At the ML-r2SCAN+rVV10 with HSE06 band edges level, I-42d CuInS2(110) on P-3m1 CaMg2As2(0001) shows an E_v(CuInS₂) - E_v(CaMg₂As₂) of -0.33 eV.
According to ML-r2SCAN+rVV10, Na₄SrSi₂Te₆ (C2, monoclinic) has an average electron effective mass of 0.62 m_e.
At the ML-HSE06+SOC level, the interface of HgCdS (Hg fraction 0.1875) with GaAsP (P fraction 0.3125), coherently strained to (110)-oriented ZnTe (remark: this method failed a lab check) shows an E_c(GaAs₀.₆₈₇₅P₀.₃₁₂₅) - E_c(Hg₀.₁₈₇₅Cd₀.₈₁₂₅S) of 0.05 eV.
According to ML-r2SCAN+rVV10, non-crystalline zirconium lead zinc titanium oxide (Pb/(Zr+Pb+Zn+Ti) = 0.21, Zn/(Zr+Pb+Zn+Ti) = 0.07, Ti/(Zr+Pb+Zn+Ti) = 0.06) (remark: a learned potential made the glass) has a mass per unit volume of 6.07 g/cc.
According to ML-DFT-HSE06, the point defect Li_Sr in Sr₆CaZr(BO₃)₆ (R3̄, rhombohedral) (remark: further charges may be stable) has a trap level E_t − E_v (-1/0) of 0.93 eV.
At the ML-r2SCAN+rVV10 level, the (101̄0) surface of mercury telluride (P3₂21, trigonal) (from the bulk band edges) shows an IP of 5.01 eV.
According to ML-r2SCAN+rVV10 with HSE06 band edges, hexagonal magnesium telluride (101̄0) on orthorhombic Sr₃GeO(100) has an E_v(MgTe) - E_v(Sr₃GeO) of -2.41 eV.
According to ML-r2SCAN+rVV10, monolayer ZrS2 on RuO2(110) has an unrelaxed work of separation W_sep of 0.32 J m⁻².